According to ML-optB86b-vdW, hafnium cobalt phosphide (Hf4CoP) (P4/mcc, no. 124) has an energy of formation of -0.63 eV/atom.

According to ML-r²SCAN, Ca8In2Si6Pt4C (P4/mmm, no. 123) has an energy of formation of -0.78 eV/atom.

At the ML-r²SCAN level, Zn3YTi15N20 (R3m) shows an energy of formation of -1.61 eV/atom.

At the ML-r2SCAN+rVV10 level, C15H16ClNAg4 (P2_1, no. 4) shows an energy of formation of 0.01 eV/atom.